Machine-learning estimates, not calculations

1. I4/mmm NbGa3(001) on Pm-3m AuZn(100): surrogate r2SCAN+rVV10 work of separation (WoS) 2.6 J m⁻²
2. film of Pd13Te3(100) on MgSb2O6(100): surrogate r2SCAN+rVV10 (remark: this method failed a lab check: work of separation) work of separation (WoS) 1.42 J m⁻²
3. film of YZn(100) on Ta3AlC2(0001): surrogate r2SCAN+rVV10 work of separation (WoS) 3.67 J m⁻²
4. P63/mmc Co(0001) on Cmc21 Si2N2O(010): surrogate r2SCAN+rVV10 (remark: this method failed a lab check: work of separation) work of separation (WoS) 2.33 J m⁻²
5. film of Nb2AlC(10-10) on TiO2(100) [P4_2/mnm]: surrogate r2SCAN+rVV10 (remark: this method failed a lab check: work of separation) work of separation (WoS) 1.45 J m⁻²
6. film of YOF(0001) on Na2O(111): surrogate r2SCAN+rVV10 work of separation (WoS) 0.8 J m⁻²
7. film of BaMoO3(100) on Mo2GaC(0001): surrogate r2SCAN+rVV10 work of separation (WoS) 3.25 J m⁻²
8. film of 1T'-MoTe2(001) on ScPtSb(110): surrogate r2SCAN+rVV10 (remark: this method failed a lab check: work of separation) work of separation (WoS) 0.77 J m⁻²
9. film of YGe3(010) on Cr3C2(001): surrogate r2SCAN+rVV10 work of separation (WoS) 4 J m⁻²
10. film of NdZn(111) on InSb(110): surrogate r2SCAN+rVV10 (remark: this method failed a lab check: work of separation) work of separation (WoS) 1.83 J m⁻²
11. Ir(001) on Al2SiO5(001) (andalusite structure): surrogate r2SCAN+rVV10 (remark: this method failed a lab check: a work of adhesion's change between two substrates) interfacial cleavage energy 1.28 J m⁻²
12. film of MoN(11-20) on ScAl3(111): surrogate r2SCAN+rVV10 work of separation (WoS) 3.56 J m⁻²
13. film of Co2AlSi2(0001) on Fe3Si(100): surrogate r2SCAN+rVV10 work of separation (WoS) 4.08 J m⁻²
14. C2/m NbAs2(20-1) on Fm-3m HoN(100): surrogate r2SCAN+rVV10 (remark: this method failed a lab check: work of separation) work of separation (WoS) 1.13 J m⁻²
15. film of CaSb2O6(10-11) on MgF2(101): surrogate r2SCAN+rVV10 work of separation (WoS) 0.95 J m⁻²
16. film of Cs(110) on GdTaO4(010): surrogate r2SCAN+rVV10 (remark: this method failed a lab check: work of separation) work of separation (WoS) 0.85 J m⁻²